Estimated by a model fitted to DFT

Compound, Case, Method, Remark, Result
zinc-blende ZnSe, "Ta_i migration, neutral", ML-predicted r²SCAN, -, migration barrier 1.26 eV
beta-silicon nitride, vacant N site complexed with substitutional Zn on the Si site, ML-predicted HSE, shallow levels aren't counted, (+/-) level's depth below the conduction band minimum 4.53 eV